Neural-network predictions for real and hypothetical materials.

We ran ML-r²SCAN on Cu3Ti2O7 in Cmc21 and found that its maximum longitudinal piezoelectric coefficient e33* is 2.1 C m⁻².

When Pd4Rh7Hf6 in Im-3m is calculated with ML-r²SCAN, the formation enthalpy with spin-orbit coupling is -0.8 eV/atom.

We ran ML-r2SCAN+rVV10 on a-La0.43Ta0.31Zr0.26O1.94 (remark: a learned potential made the glass) and found that its bond length averaged over all bonds is 2.27 angstrom.

When C14H13N2O6V in P-1 is calculated with ML-r2SCAN+rVV10 shifted to the HSE06 gap, the refractive-index anisotropy at 589 nm is 0.5.